Predictions of a model fitted to DFT for known or invented materials

Ba3SrSc2Ga2S10 (P3)
functional: ML-HSE06
electronic part of the relative permittivity (εel): 5.18

GaAl2As3 (gallium aluminum arsenide) (I-4m2)
functional: ML-r2SCAN
electronic part of the relative permittivity (εel): 9.2

BaPo2O2(GaO3)2 (R-3m)
functional: ML-r2SCAN
electronic part of the relative permittivity (εel): 3.98

Y2FeMoO6 (Pca21)
functional: ML-HSE06
electronic part of the relative permittivity (εel): 5.23

AgLuO2 (silver lutetium oxide) (R-3m)
functional: ML-r2SCAN+U and HSE06
electronic part of the relative permittivity (εel): 4.32

AuScS2 (gold scandium sulfide) (P2/c)
functional: ML-r2SCANh
electronic part of the relative permittivity (εel): 7.23

Zr4SnTa2O14 (zirconium tin tantalum oxide) (C2/c)
functional: ML-r2SCAN and HSE06
electronic part of the relative permittivity (εel): 4.88

Li4In4(TeO4)(SeO4)7 (Cm)
functional: ML-r2SCAN
high-frequency dielectric constant ε∞ (r2SCAN): 2.93

KSn2(AsO4)3 (R-3c)
functional: ML-HSE06
electronic part of the relative permittivity (εel): 2.82

ScGaO3 (C2)
functional: ML-HSE06
electronic part of the relative permittivity (εel): 3.68

Rb2Sb2(SeO3)3F2 (Cm)
functional: ML-r2SCAN
electronic part of the relative permittivity (εel): 3.28

PdSiS (P21/c)
functional: ML-HSEsol
electronic part of the relative permittivity (εel): 16.0

Sr9YCd3N9 (strontium yttrium cadmium nitride) (R3m)
functional: ML-r2SCAN
electronic part of the relative permittivity (εel): 6.48

Rb8Li3AgAs4 (Cmcm)
functional: ML-r2SCAN
high-frequency dielectric constant ε∞ (r2SCAN): 5.52

Rb2NaGaF6 (R-3m)
functional: ML-r2SCAN+U and HSE06
electronic part of the relative permittivity (εel): 2.03

KCoO2 (potassium cobalt oxide) (Cmcm)
functional: ML-r2SCANh
electronic part of the relative permittivity (εel): 3.68